# Learned estimates of DFT results for real and hypothetical materials (not first-principles results)

We ran ML-HSE06 on YRuF6 (space group C2/m) and found that its predicted band gap is 2.76 eV.
We ran ML-evGW0 on TlMg$_3$SbS$_5$ (space group R3m, rhombohedral) and found that its predicted band gap is 1.87 eV.
When Cd$_4$Te$_3$S (space group P-43m, cubic) is calculated with ML-HSE06, the predicted band gap is 1.43 eV.
We ran ML-HSE06 on Ge$_{13}$O$_{14}$Te$_{12}$ (space group P4/nmm, tetragonal) and found that its predicted band gap is 0.22 eV.
When NaTaN$_2$ (space group I-42d, tetragonal) is calculated with ML-DD-r2SCANH with spin-orbit coupling, the predicted band gap is 4.17 eV.
When BaFeB14 (space group Imma) is calculated with ML-HSE06, the predicted band gap is 0.92 eV.
We ran ML-HSE06 on C$_2$H$_9$GaMoO$_7$P$_2$ (space group P-1, triclinic) and found that its predicted band gap is 3.57 eV.
We ran ML-HSE06 on C9H7N3 (space group P-1) and found that its predicted band gap is 3.44 eV.